The numbers that follow are not calculations or measurements: all are machine-learned estimates of what the specified method would give. Some random noise has been added.

The ML-predicted r2SCAN functional places the relaxed adhesion energy (work per area to split the interface, minimized over which surface keeps the impurity) for Pd(111) on Zr-ended aluminium diboride-type ZrB2(0001) with H at a coverage of 0.44 ML trapped beneath the film (remark: not checked against measurements) at about 3.17 J/m².
The ML-predicted r2SCAN functional places the interfacial work of separation (both surfaces relaxed, impurity retained by the one that binds it more strongly) for a layer of Cd(0001) on a substrate of ZrO2(100) (polar orthorhombic hafnia structure) with Zr at a dose of 1.2e15 cm^-2 sandwiched between them (remark: not checked against measurements) at 2.0 J/m2.
The ML-predicted r2SCAN+rVV10 number for the work of separation after relaxation of LiNbO3(11-20) (lithium niobate structure) covered first with H impurities at 8.6e14 cm⁻² and then with Pb(001) (remark: this method failed a lab check: a work of adhesion's change between two substrates) is 0.29 J/m².
Entry for Pd(001) on bixbyite-type Y2O3(110) with a sheet density of 1.0e15 Mg atoms per cm² trapped beneath the film (remark: not checked against measurements): ML-predicted r2SCAN relaxed interfacial work of separation = 1.7 J/m².
For Cu(001) in contact with rock salt-type TaN(110) across an interface containing B at 3/4 monolayer coverage (remark: not checked against measurements), the ML-predicted r2SCAN film-substrate work of separation (including relaxation, with the impurity remaining on the surface where it is more stable) is 3.08 J/m2.
Note on the interface between V(110) and LaInO3(100) (orthorhombic perovskite structure) containing 1.3e15 atoms/cm² of P (remark: this method failed a lab check: a work of adhesion's change between two substrates): relaxed separation energy per unit area with ML-predicted r2SCAN+rVV10 is about 1.25 J/m2.
ML-predicted r2SCAN predicts the interfacial work of separation (both surfaces relaxed, impurity retained by the one that binds it more strongly) for Ni(111) on Si3N4(0001) (β-silicon nitride structure) with O impurities at 8.0e14 cm⁻² between them (remark: not checked against measurements) to be 1.88 J/m².
Modelling Ag(001) on fluorite-type CaF2(111) with 13.5 atoms of F per square nanometre between them (remark: this method failed a lab check: a work of adhesion's change between two substrates) with ML-predicted r2SCAN+rVV10, one finds that the relaxed work of separation (impurity left on the energetically preferred surface) is 0.41 J/m².
We consider tugarinovite-type MoO2(-101) coated with Ru(0001), with an amount of C equivalent to 0.46 ML at the boundary (remark: this method has passed no lab check, and failed one on pairs that react), for which the ML-predicted r2SCAN+rVV10 relaxed separation energy per unit area is 1.7 J/m2.
[ML-predicted r2SCAN+rVV10] The work of separation after relaxation for the interface between Re(0001) and wurtzite-type AlN(11-20) containing H at a coverage of 0.38 ML (remark: this method failed its lab check) is 1.9 J/m2.
Q: What is the ML-predicted r2SCAN+rVV10 relaxed adhesion energy (work per area to split the interface, minimized over which surface keeps the impurity) for Cu(111) bonded to rutile-type SnO2(101) with 3.7 S atoms per square nanometre in between (remark: this method failed a lab check: a work of adhesion's change between two substrates)? A: about 1.06 J/m2.
For the Al(111)/MoO2(010) (tugarinovite structure) interface after the addition of S at an areal density of 12.4 nm^-2 (remark: this method has passed no lab check, and failed one on pairs that react), we find the ML-predicted r2SCAN+rVV10 work of separation (relaxed separated slabs minus the joined interface, per unit area, with the impurity on its preferred side) to be 1.1 J/m2.
